Estimates for ideal, clean interfaces

Within estimated r²SCAN+rVV10, Cs<sub>2</sub>P<sub>3</sub>(001)/BAs(110) is found to have an ideal work of separation of 0.3 J m⁻².
Within estimated r²SCAN+rVV10, ZrRh<sub>3</sub>(110)/GaP(110) (remark: this method failed a lab check: work of separation) is found to have an ideal work of separation of 3.5 J m⁻².
Within estimated r²SCAN+rVV10, RuAl(100)/MnO<sub>2</sub>(110) (remark: this method failed a lab check: work of separation) is found to have an ideal work of separation of 3.4 J m⁻².
a Sc(0001) coating on ZnF<sub>2</sub>(100) was studied in estimated r²SCAN+rVV10 (remark: this method has passed no lab check, and failed one on pairs that react), where its ideal work of separation equals 3.3 J m⁻².
LaCu<sub>2</sub>(10-10)/ZrTe<sub>3</sub>(001) was studied in estimated r²SCAN+rVV10, where its ideal work of separation equals 1.8 J m⁻².
Within estimated r²SCAN+rVV10, ThNi<sub>2</sub>(10-10)/KZnF<sub>3</sub>(110) (remark: this method failed a lab check: work of separation) is found to have an ideal work of separation of 1.4 J m⁻².
Within estimated r²SCAN+rVV10, V(110)/ZnO(10-10) (remark: this method failed a lab check: work of separation) is found to have an ideal work of separation of 3 J m⁻².
Within estimated r²SCAN+rVV10, an Ir(001) coating on LiCl(001) (remark: this method failed a lab check: a work of adhesion's change between two substrates) is found to have an ideal work of separation of 0.5 J m⁻².
ZrIr<sub>3</sub>(111)/Rb<sub>2</sub>O(111) was studied in estimated r²SCAN+rVV10 (remark: this method failed a lab check: work of separation), where its ideal work of separation equals 0.7 J m⁻².
Within estimated r²SCAN+rVV10, Os(0001)/Si<sub>2</sub>N<sub>2</sub>O(110) (remark: this method failed a lab check: work of separation) is found to have an ideal work of separation of 2.4 J m⁻².
an Au(001) coating on YVO<sub>4</sub>(100) was studied in estimated r²SCAN+rVV10 (remark: this method failed a lab check: a work of adhesion's change between two substrates), where its ideal work of separation equals 0.6 J m⁻².
Within estimated r²SCAN+rVV10, Fm-3m PtIn2(110) on P-6m2 GaSe(0001) (remark: this method failed a lab check: work of separation) is found to have an ideal work of separation of 0.4 J m⁻².
Pmc21 AlInN2(100) [wurtzite (11-20)] on F-43m TiNiSn(110) was studied in estimated r²SCAN+rVV10, where its ideal work of separation equals 2.5 J m⁻².
Within estimated r²SCAN+rVV10, Cr<sub>2</sub>O<sub>3</sub>(01-12)/NdAlO<sub>3</sub>(10-14) is found to have an ideal work of separation of 1.9 J m⁻².
Within estimated r²SCAN+rVV10, CsAu(110)/HfSe<sub>3</sub>(10-1) is found to have an ideal work of separation of 0.5 J m⁻².
Within estimated r²SCAN+rVV10, a CuAu(101) coating on B-terminated YB<sub>2</sub>(0001) (remark: this method has passed no lab check, and failed one on pairs that react) is found to have an ideal work of separation of 3.7 J m⁻².
Within estimated r²SCAN+rVV10, KYS<sub>2</sub>(10-14)/BeO(10-10) is found to have an ideal work of separation of 1.1 J m⁻².
WB(001)/Ca<sub>3</sub>VN<sub>3</sub>(001) was studied in estimated r²SCAN+rVV10 (remark: this method failed a lab check: work of separation), where its ideal work of separation equals 2.3 J m⁻².
P42/mnm ZnF2(110) on Fm-3m Rb2O(110) was studied in estimated r²SCAN+rVV10, where its ideal work of separation equals 1.3 J m⁻².
Within estimated r²SCAN+rVV10, MoSi<sub>2</sub>(101)/Hf(10-10) is found to have an ideal work of separation of 4.1 J m⁻².
Within estimated r²SCAN+rVV10, a Ga(010) coating on YOF(0001) (remark: this method failed a lab check: a work of adhesion's change between two substrates) is found to have an ideal work of separation of 0.3 J m⁻².
BaAg<sub>5</sub>(0001)/TaGe<sub>2</sub>(0001) was studied in estimated r²SCAN+rVV10, where its ideal work of separation equals 2 J m⁻².
Within estimated r²SCAN+rVV10, Ta<sub>2</sub>C(0001)/IrGe<sub>4</sub>(0001) is found to have an ideal work of separation of 4.3 J m⁻².
P6/mmm ScB2(11-20) on I41/amd TiO2(101) was studied in estimated r²SCAN+rVV10 (remark: this method failed a lab check: work of separation), where its ideal work of separation equals 2.4 J m⁻².
SrH<sub>2</sub>(100)/TlI(010) was studied in estimated r²SCAN+rVV10, where its ideal work of separation equals 0.4 J m⁻².
Cr<sub>3</sub>C(010)/Bi<sub>2</sub>Te<sub>2</sub>Se(0001) was studied in estimated r²SCAN+rVV10 (remark: this method failed a lab check: work of separation), where its ideal work of separation equals 2.3 J m⁻².
FeSi(110)/BP(110) was studied in estimated r²SCAN+rVV10, where its ideal work of separation equals 3.1 J m⁻².
Li(110)/Ba<sub>3</sub>SnO(111) was studied in estimated r²SCAN+rVV10, where its ideal work of separation equals 1.1 J m⁻².
Within estimated r²SCAN+rVV10, Pm-3m SmRh(100) on Fd-3m Si(100) (remark: this method failed a lab check: work of separation) is found to have an ideal work of separation of 3.9 J m⁻².
Within estimated r²SCAN+rVV10, a TiAl(101) coating on BaO(110) (remark: this method failed a lab check: a work of adhesion's change between two substrates) is found to have an ideal work of separation of 1.5 J m⁻².
Within estimated r²SCAN+rVV10, Im-3m Na(110) on R-3m KPrS2(10-14) (remark: this method failed a lab check: work of separation) is found to have an ideal work of separation of 0.3 J m⁻².
P42/mnm MoO2(101) on Pm-3m Cu3Au(110) was studied in estimated r²SCAN+rVV10, where its ideal work of separation equals 1.9 J m⁻².